| formula | space group | case | theory | remark | formation energy with the Fermi level at midgap [eV] |
|---|---|---|---|---|---|
| Bi6ZnO7(PO4)2 | C2 | Tm on Zn's site, in the growth that favours it most | ML-r2SCAN with HSE06 band edges | further charges may be stable | 0.35 |